Machine-learning estimates for materials that may not exist (not simulated directly)

* BaBi$_3$ in Pm$\bar{3}$m: ML-r2SCAN+rVV10 reflectance (650 nm) 75.9 %
* Pr$_2$GaSb in Cmcm: ML-r2SCAN+rVV10 reflectance (650 nm) 41.8 %
* NiPd$_3$Ge$_4$ in P2$_1$/m: ML-DFT-r2SCAN reflectance (650 nm) 55.7 %
* Ag$_3$Sb in C222$_1$: ML-DFT-r2SCAN reflectance (650 nm) 61.3 %
* Sc$_4$Ru$_3$Cu in R$\bar{3}$m: ML-DFT-r2SCAN reflectance (650 nm) 52.5 %
* ordered HfAl$_{0.4}$Ga$_{0.6}$NiRu in I4/mmm: ML-DFT-r2SCAN reflectance (650 nm) 50.6 %
* Y$_3$RuZr in Fmmm: ML-DFT-r2SCAN reflectance (650 nm) 54.0 %
* In$_3$SnBi in P4/mbm: ML-DFT-r2SCAN reflectance (650 nm) 82.9 %
* Pu$_2$Cu$_{17}$ in R$\bar{3}$m: ML-DFT-r2SCAN reflectance (650 nm) 66.4 %
* Na$_2$PtZn$_4$Ge$_3$ in P$\bar{4}$m2: ML-DFT-r2SCAN reflectance (650 nm) 44.1 %
* La$_6$PtIn$_2$ in P$\bar{6}$2m: ML-DFT-r2SCAN reflectance (650 nm) 61.6 %
* Sr3Au4Zn2In2 in P-3m1: ML-DFT-r2SCAN reflectance (650 nm) 60.5 %